Output of a DFT surrogate (not simulated directly)

ML-r²SCAN predicts that LaYZnAl (space group F-43m, no. 216) has an interband ε2 (0.5 eV) of 19.0.

ML-r2SCAN+U predicts that Ni2Rh2O5 (space group C2/c) has a Young's modulus of 194 GPa.

ML-r²SCAN predicts that SrScPd2 (space group Fm-3m, no. 225) has a daylight through a 10 nm film of 46.5 %.

ML-r2SCAN+rVV10 predicts that Ba5FeSb3 (space group Amm2, no. 38) has an electron mass (along c) of 1.20 m_e.